Estimated by a model fitted to DFT

## zinc-blende GaAs, tellurium–lithium complex (Te(As)–Liᵢ)
ML-HSE results
binding energy (positive if they attract) (Fermi level at mid-gap): -0.34 eV

## zinc-blende InP (space group F-43m), Nb on In's site next to interstitial Cl
ML-HSE results
binding energy (positive if they attract) (Nb_In(+1) + Cl_i(0) → Nb_In–Cl_i(+1)): 1.02 eV

## wurtzite GaN, chlorine–rhenium complex (Cl(N)–Re(Ga))
surrogate HSE results
binding energy (positive if they attract) (Cl_N(+2) + Re_Ga(0) → Cl_N–Re_Ga(+2)): 0.49 eV

## β-Si₃N₄, germanium–tantalum complex (Ge(Si)–Ta(Si))
ML-estimated HSE results
remark: shallow levels aren't counted
transition level above valence band (+1/0): 3.75 eV

## 4H-SiC (space group P63mc), Ge on Si's site next to S on Si's site
surrogate HSE results
binding energy (positive if they attract) (Fermi level at mid-gap): 0 eV

## ordered ferroelectric Hf₀.₅Zr₀.₅O₂ (space group Pc, No. 7), migration of the chromium interstitial, +3 charge state
surrogate r²SCAN results
migration barrier: 2.73 eV

## C (space group Fd3̄m, No. 227), boron–silicon complex (B(C)–Si(C))
ML-predicted HSE results
binding energy (positive if they attract) (B_C(-1) + Si_C(0) + 2 h⁺ → B_C–Si_C(+1)): 0.58 eV

## tetragonal GeO₂, iodine–zinc complex (I(O)–Zn(Ge))
ML-predicted HSE results
binding energy (positive if they attract) (between neutral defects): 4.75 eV

## cuprite Cu₂O, aluminum–manganese complex (Al(Cu)–Mnᵢ)
ML-estimated HSE results
remark: shallow levels aren't counted
transition level above valence band (+2/+1): 0.67 eV

## monoclinic HfO₂ (space group P2₁/c, No. 14), nitrogen–phosphorus complex (N(O)–P(O))
ML-HSE results
binding energy (positive if they attract) (N_O(-1) + P_O(+5) → N_O–P_O(+4)): 3.17 eV

## hafnon (HfSiO₄), beryllium–phosphorus complex (Be(Hf)–P(Hf))
estimated HSE results
remark: shallow levels aren't counted
transition level above valence band (-1/-3): 5.05 eV

## 2H-MoS2 (space group P63/mmc), Mg on Mo's site next to W on Mo's site
ML-estimated HSE results
remark: shallow levels aren't counted
transition level above valence band (-1/-2): 0.6 eV